According to ML-r2SCAN+rVV10 with HSE06 band edges, an I-4 Ni3P(100)/Fm-3m NaI(100) Schottky contact (remark: this method failed a lab check) has an electron Schottky barrier of 1.81 eV.
At the ML-r2SCAN+rVV10 level, a-AgGeSb (atomic ratio Ag:Ge:Sb = 19:56:25) (remark: a learned potential made the glass) shows a modulus of elasticity of 57 GPa.